* Be2ZnFe8B4W in F-43m: ML-r2SCAN unscreened Drude plasma frequency ħω_p 2.82 eV
* Tl2CaAs in P4/mmm: ML-r2SCAN+rVV10 imaginary part of the dielectric function at 633 nm 15.9
* Co2Pr3LaGe6 in Fmmm: ML-r2SCAN small-sphere absorption in water over the 400–700 nm range 12.9 μm²/μm³
* Bi2Cr9Mn3Te2S30 in Imm2: ML-r2SCAN+rVV10 K/G 1.82
* KGdTeWO8 in P-1: ML-r2SCAN shifted to the HSE06 gap index of refraction for c-polarized light (589 nm) 1.94
* rhombohedral Ga2O3 (10-11)/cubic ZnGa2O4 (110), lattice match 4: ML-r2SCAN+rVV10 d_min (film–substrate) 1.85 Å
* Al2SnNi9 in P4/mmm: ML-r2SCAN elastic stiffness C11 276 GPa
* Ga4Pt3IrBa2 in P-4m2: ML-r2SCAN spectral width of the hyperbolic regime 0.000 eV
* HfSc2B6 in P6/mmm: ML-r2SCAN reflectivity (450 nm) 42.6 %
* rhombohedral TlErS2 (0001) on top of cubic InAs (111)A: ML-r2SCAN+rVV10 with HSE06 band edges (remark: 4f levels left out) conduction band offset Ec(film) − Ec(substrate) 1.59 eV
* RhNa4Ge8 in Pmm2: ML-r2SCAN bulk resistivity times mean free path along the axis where the product is largest 102 ×10⁻¹⁶ Ω m²
* KAgZrO3 in C2/c: ML-r2SCAN VB1–VB2 splitting 0.154 eV
* Al2Ni4Ti3 in C2/m: ML-r2SCAN reflectivity (650 nm) 50.4 %
* Rh6MnV in R3m: ML-r2SCAN highest spin moment in any atom-centred sphere 3.68 Bohr magnetons
* V4Zr4SiGe7O24 in C2/m: ML-r2SCAN+U shifted to the HSE06 gap ideal solar cell efficiency η (thickness L = 0.5 μm, direct absorption) 13.8 %
* Sc4Ti2O9 in P-3c1: ML-r2SCAN+U vibrational free energy F_vib at T = 100 K 66.3 meV per atom
* Mg4CN4 in Pnma: ML-r2SCAN phonon zero-point energy EZP 89 meV per atom
* Ir2Y3Ge3 in Cmcm: ML-r2SCAN electronic density of states at the Fermi level N(EF) 0.405 per eV per atom
* GaAs0.3125Sb0.6875/In0.125Ga0.875As0.625P0.375 on GaAs(001): ML-HSE06 + spin-orbit coupling estimated bandgap of the first layer 0.64 eV
* TmNa3Sb2Se6 in C2/m: ML-r2SCAN+rVV10 shifted to the HSE06 gap index of refraction at 589 nm 3.75
* CuCsCl3 in P21/c: ML-r2SCAN+U+rVV10 highest spin moment in any atom-centred sphere 0.63 Bohr magnetons
* Cu2TiSc2 in Immm: ML-r2SCAN minimum plasma frequency 2.17 eV
* Na3HClF in P21/m: ML-r2SCAN+rVV10 shifted to the HSE06 gap direct optical absorption onset E_onset at 1 μm⁻¹ 5.73 eV
* PtFeAs4 in P2/m: ML-r2SCAN elastic stiffness C33 325 GPa